crystal	symmetry	system	functional	result
FeSb2TiZn	Pmmm	-	ML-r2SCAN+rVV10	E_coh per atom 3.62 eV/atom
Br2Cs4O	I4/mmm	-	ML-r2SCAN+rVV10	electron effective mass along [001] 0.46 m_e
AlCu2Se4Zn	I-42m	-	ML-r2SCAN	imaginary part of the interband dielectric function at 0.5 eV 15.0
Ba2Ni8O2Sb9Sc8Zr	I-4m2	-	ML-PBEsol	crystallographic density Dx 6.66 g/cm^3
RaSr2As2	P-3m1	-	ML-r2SCAN+rVV10 shifted to the HSE06 gap	α at 589 nm (direct transitions only) 0.7 per μm
CaBr2·2H2O	Pbcn	-	ML-r2SCAN	effective hole mass along the crystallographic c axis 2.58 m_e
In4Mg3Zr	I4/mmm	-	ML-r2SCAN	magnetic moment 0.000 μ_B/atom
Ca2InZn5	Cmcm	-	ML-r2SCAN	average interband ε₂ between 800 and 2500 nm 51.7
AgAl2Cs4F12K	R-3m	-	ML-r2SCAN	highest lattice vibrational frequency 664 cm^-1
Ba2Ca2GaGe3	Cm	-	ML-r2SCAN	maximum ρλ over the transport axes 268 ×10⁻¹⁶ Ω m²
ClOSc	Pmmn	at 300 K	ML-r2SCAN+rVV10	median mean free path of heat carriers 16.1 nm
Fe4Pd15In	P4/mmm	-	ML-r2SCAN	density of states at the Fermi level 0.533 per eV per atom